## NiFeZr₂Sb₂ [R3m]
ML-r²SCAN results
Debye-averaged speed of sound: 3.6 km/s

## Ni(NH3)4(NO2)2 [C2/m]
ML-r²SCAN results
Debye-averaged speed of sound: 2.5 km/s

## Hf₈C₃NS₄ [R3̄m]
ML-r²SCAN results
Debye-averaged speed of sound: 3.7 km/s

## K4YSc2PS8 [R-3]
ML-r²SCAN results
Debye-averaged speed of sound: 3.5 km/s

## PAs₃S₆ [I4̄]
ML-r2SCAN+rVV10 results
Debye-averaged speed of sound: 1.9 km/s

## Zn₆Pd₃Ce₂ [P6̄2m]
ML-r²SCAN results
Debye-averaged speed of sound: 1.8 km/s

## TaCrS₄ [C2/m]
ML-r2SCAN+rVV10 results
Debye-averaged speed of sound: 2.5 km/s

## KInBr4 [Pnna]
ML-r2SCAN+rVV10 results
Debye-averaged speed of sound: 1.4 km/s

## PdNiTiGe [P2₁/c]
ML-r²SCAN results
Debye-averaged speed of sound: 2.5 km/s

## Au₆CaSr₂ [P6/mmm]
ML-r²SCAN results
Debye-averaged speed of sound: 1.5 km/s

## BaAg2F6 [P-1]
ML-r2SCAN+rVV10 results
Debye-averaged speed of sound: 2.0 km/s

## RuPb₂MnO₈ [Cmmm]
ML-r2SCAN+U results
Debye-averaged speed of sound: 3.3 km/s

## Ba5Ge4Pb9Br6O19 [C2/c]
ML-r2SCAN+rVV10 results
Debye-averaged speed of sound: 1.8 km/s

## Pd₂Ca₃ [R3̄]
ML-r²SCAN results
Debye-averaged speed of sound: 2.4 km/s

## Y₂Sr₂SiO₇ [P2₁]
ML-r²SCAN results
Debye-averaged speed of sound: 3.7 km/s

## La₇CuGe₁₁Pd₁₀ [P4̄3m]
ML-r²SCAN results
Debye-averaged speed of sound: 2.4 km/s

## Sn₃Pd₂AlSc₃ [P6̄2m]
ML-r²SCAN results
Debye-averaged speed of sound: 2.9 km/s

## C₆H₅K₂RbO₇ [Amm2]
ML-r2SCAN+rVV10 results
Debye-averaged speed of sound: 2.6 km/s

## Ni₅Ti₃ [P4/mmm]
ML-r²SCAN results
Debye-averaged speed of sound: 3.2 km/s

## Rb₃SbS₄ [Pnma]
ML-r2SCAN+rVV10 results
Debye-averaged speed of sound: 1.9 km/s

## C₄H₁₂F₁₀N₂W₂ [Pmm2]
ML-r2SCAN+rVV10 results
Debye-averaged speed of sound: 1.7 km/s

## AlZrGa₂N [P4/mmm]
ML-r²SCAN results
Debye-averaged speed of sound: 3.6 km/s

## Rh₆Y₂Ge [C2/m]
ML-r²SCAN results
Debye-averaged speed of sound: 2.8 km/s

## Sc₈C₃AsS₃ [Cmcm]
ML-r²SCAN results
Debye-averaged speed of sound: 5.1 km/s